Neural-network predictions for known or invented materials (not calculations):

ordered CdTe<sub>0.75</sub>S<sub>0.25</sub> (Pmn2<sub>1</sub>), O<sub>Te</sub>, at the chemical potential limit most favorable to the defect / ML-r2SCAN+rVV10 with HSE06 band edges (remark: further charges may be stable) / formation energy at the VBM for charge state -1: 3.13 eV
K<sub>2</sub>GeSe<sub>3</sub> (P-1), Ba<sub>K</sub>, at the chemical potential limit most favorable to the defect / ML-r2SCAN+rVV10 with HSE06 band edges (remark: further charges may be stable) / formation energy at the VBM for charge state -1: 3.11 eV
ScSeS (P-1), H<sub>Se</sub>, at the chemical potential limit most favorable to the defect / ML-r2SCAN with HSE06 band edges (remark: further charges may be stable) / formation energy at the VBM for charge state -1: 2.57 eV
LaAlO<sub>3</sub> (Pnma), Cl<sub>O</sub>, at the chemical potential limit most favorable to the defect / ML-r2SCAN with HSE06 band edges (remark: further charges may be stable) / formation energy at the VBM for charge state -1: 10.93 eV
LiAuCO<sub>3</sub> (P2<sub>1</sub>/c), Li<sub>Au</sub>, at the chemical potential limit most favorable to the defect / ML-r2SCAN with HSE06 band edges (remark: further charges may be stable) / formation energy at the VBM for charge state -1: 2.85 eV
MgInF<sub>5</sub> (C2/c), vanadium replacing Mg, at the chemical potential limit most favorable to the defect / ML-r2SCAN with HSE06 band edges (remark: further charges may be stable) / formation energy at the VBM for charge state -1: 7.88 eV
V<sub>2</sub>O<sub>5</sub> (Pnma), Va<sub>O</sub>, at the chemical potential limit most favorable to the defect / ML-r2SCAN+rVV10 with HSE06 band edges (remark: further charges may be stable) / formation energy at the VBM for charge state -1: 5.04 eV
AgZnAlTe3 (Cm), interstitial H, in the growth that favours it most / ML-r2SCAN+rVV10 with HSE06 band edges (remark: further charges may be stable) / formation energy at the VBM for charge state -1: 2.06 eV